- monoclinic C3Ge2Hf3N2 (C2/m): ML-DFT-r2SCAN cohesive energy with SOC 6.61 eV/atom
- tetragonal Ca2CoPd3Sb4 (P-4m2): ML-DFT-r2SCAN cohesive energy with SOC 3.75 eV/atom
- Y2Hf4FeBi3 (R3m): ML-DFT-r2SCAN cohesive energy with SOC 4.53 eV/atom
- V2Ti2C3 (C2/m): ML-DFT-r2SCAN cohesive energy with SOC 6.78 eV/atom
- orthorhombic Pd4Ta3V (Pmmm): ML-DFT-r2SCAN cohesive energy with SOC 5.76 eV/atom
- monoclinic CuS2Te3Y6 (C2/m): ML-r2SCAN+rVV10 cohesive energy with SOC 5.21 eV/atom
- trigonal Au4Ba4EuPtSn2 (P-3m1): ML-DFT-r2SCAN cohesive energy with SOC 3.81 eV/atom
- triclinic Rh13Se2 (P-1): ML-DFT-r2SCAN cohesive energy with SOC 4.89 eV/atom